A machine-learned model estimated all of the following values to approximate the stated functional; they are not calculations or measurements. Some random noise has been added.

The value we adopt for the surrogate HSE06 total complex binding energy (summed formation energies of the neutral constituents minus that of the neutral cluster) of the Bi3BV complex in germanium is about 4.77 eV.
Surrogate HSE06 puts the binding energy (neutral pair relative to its separate neutral parts, positive if bound) for the 1NN complex of the S_Si substitutional defect with the O_i defect in SiGe at about 0.7 eV.
Surrogate HSE06 | the Hf interstitial with interstitial Al as its nearest neighbour in silicon | binding energy (separated minus paired, all defects neutral) | 0.8 eV
If surrogate HSE06 is used for the B3V complex in germanium with the Pt interstitial attached (remark: all defects neutral), the resulting interstitial trapping energy is about 3.96 eV.
Note on a single Ti interstitial added to a vacancy with four S on neighbouring lattice sites in silicon: capture energy (drop in energy on adding one neutral interstitial to the neutral cluster) with surrogate HSE06 is about 0.7 eV.
Surrogate HSE06 predicts the pair binding energy for the first-neighbour pair formed by In substituting for Si and the Al_Si substitutional defect in SiGe, ordered as zinc blende (the real alloy is random) (remark: all defects neutral) to be 0.68 eV.
Question: For the nearest-neighbour configuration of an extra Li atom between lattice sites and the B interstitial in germanium, what is the complex binding energy (sum of the two neutral formation energies minus that of the neutral pair) in surrogate HSE06? Answer: 1.02 eV.
Result for Y at a site normally held by Si directly beside the Au interstitial in silicon, surrogate HSE06 level, pair dissociation energy (energy needed to split the neutral pair into isolated neutral defects): 2.6 eV.
Going by surrogate HSE06, the attachment energy (one extra neutral interstitial joining a neutral cluster, positive if bound) for the O interstitial trapped by the vacancy-centred PV cluster in Si (Fd-3m) should be 2.5 eV.
Surrogate HSE06 | Cr at a site normally held by Ge and the Ge monovacancy in adjacent positions in the SiGe lattice | binding energy (neutral pair relative to its separate neutral parts, positive if bound) | 1.8 eV
Property: defect-pair binding energy; system: a complex of one Pt atom in an interstitial position and the Sc-on-Si substitution at nearest-neighbour separation in SiGe, ordered as zinc blende (the real alloy is random) (remark: all defects neutral); surrogate HSE06 value: about 2.42 eV.
The table lists the surrogate HSE06 neutral-state binding energy for an extra Ta atom between lattice sites next to In substituting for Si in SiGe as 1.53 eV.
Modelling a vacancy with two N and one Be on neighbouring lattice sites in Si (Fd-3m) with surrogate HSE06, one finds that the overall cluster binding energy (all species neutral, positive when more stable than the fully separated parts) is 6.1 eV.
